Surrogate-model predictions for materials that may not exist.

formula	functional	remark	separation work [J/m^2]
monoclinic BiScO3(010) with a trigonal BaMg2P2(10-11) overlayer	ML-r2SCAN+rVV10	this method failed a lab check	1.11
orthorhombic FeP2(101) with an α-Ga(111) overlayer	ML-r2SCAN+rVV10	this method failed a lab check	2.25
P-6m2 WC(10-10) on Fd-3m Si(110), fit 2	ML-r2SCAN+rVV10	this method failed a lab check	3.29
tetragonal Cu2ZnSnSe4(100) with a hexagonal NbN(10-11) overlayer	ML-r2SCAN+rVV10	this method failed a lab check	2.68